Approximate values from a learned model for possibly hypothetical materials (not calculations)

KTa₀.₇₅Sb₀.₂₅O₃/SrSnO₃ heterojunction on KTaO₃(001); an ML model of a dielectric-dependent hybrid with spin–orbit coupling (remark: this method failed a lab check); band offset VBM(KTa₀.₇₅Sb₀.₂₅O₃) − VBM(SrSnO₃): 0.2 eV
orthorhombic BaLa₃Te₄ in No. 65, neutral Ba monovacancy, Ba-rich chemical potentials; ML-r2SCAN; energy of formation: 2.3 eV
GeOsSeS2O in P21, (010) surface; an ML model of the study of adsorption in HSE06 (starting from r2SCAN's structures); E_ads(H) from HSE06: -0.6 eV
orthorhombic AgBCd₂S₄(100) surface in No. 31; an ML model of the study of adsorption in HSE06 (starting from r2SCAN+rVV10's structures); HSE06 adsorption energy of CO: -0.3 eV